Estimated by a model fitted to DFT

Crystal; Functional; Remark; Work per unit area to separate the interface into two free surfaces [J/m2]
P4/mmm NbRu(111) on P2/c YTaO4(001); ML-r2SCAN+rVV10; this method failed a lab check: work of separation; 2.33
Lu(0001) [P6₃/mmc]/Ti₆O(0001) [P3̄1c] interface; ML-r2SCAN+rVV10; -; 3.47